C15H11BrO3S (P-1) by ML-r2SCAN+rVV10 => hole effective mass 8.6 m₀
Ra2ZnWO6 (Fm-3m), (331) surface, from the bulk band edges by ML-HSE06 => E_vac − E_VBM 6.25 eV